| Crystal | Space group | Case | Theory | Remark | Result |
|---|---|---|---|---|---|
| Pt(001) bonded to AlPO4(10−12) | - | - | ML-r²SCAN+rVV10 | this method failed a lab check | work of interfacial separation per unit area 0.7 J m-2 |
| Ta11VN12 | R32 | (0001) surface | an ML model of the study of adsorption in HSE06+D4 (starting from r²SCAN's structures) | - | E_ads(H) from HSE06+D4 -1.2 eV |
| RuIr2Ge7 | I4/mmm | (211) surface | ML-r²SCAN | - | surface formation energy 1.1 J m-2 |
| monoclinic Sn2La4Sr3 | C2/m, #12 | - | ML-r²SCAN | - | shear modulus μ 17 GPa |
| tetragonal Rb6SBr4 | P4/mnc, #128 | - | ML-r²SCAN and r²SCAN+rVV10 | - | static dielectric constant 5.6 |
| Ti2GeSe2 | P-3m1 | - | ML-r²SCAN | - | bulk modulus K 35 GPa |
| triclinic Hf3Y4O12 | P-1, #2 | substitutional Co impurity at the Hf site | ML-HSE06 | further charges may be stable | donor level (1+/0) above E_v 0.7 eV |
| rhombohedral WIn6O12 | R-3, #148 | neutral missing W atom, W-rich | ML-r²SCAN | - | formation energy E_f 14.8 eV |
| rhombohedral InZnAsSe | R3m, #160 | (11-26) slab | ML-r²SCAN+rVV10 | - | surface formation energy 0.7 J m-2 |
| Fd-3m YIr2(111) on Pnma Sr3GeO(010) | - | - | ML-r²SCAN+rVV10 | this method failed a lab check | interface separation energy 2.1 J m-2 |
| trigonal CoF2 | P-3m1, #164 | - | ML-HSE06 | - | optical permittivity ε_opt 2.3 |
| tetragonal NdBr2P2 | I4/mmm, #139 | - | ML-r²SCAN | - | plasma frequency ω_p 3.4 eV |
| MgNi8O9 | R-3m | - | ML-r²SCAN+U | - | predicted E_gap 3.5 eV |
| Zr23S25 | Pm | - | ML-r²SCAN | - | formation energy -1.8 eV atom⁻¹ |
| trigonal CaTlAsCl6 | P312, #149 | - | ML-r²SCAN+rVV10 | - | electron effective mass m* 1.1 m_0 |
| trigonal IrCaSiO6 | P-31c, #163 | neutral missing Si atom, Si-rich | ML-r²SCAN | - | formation energy E_f 11.2 eV |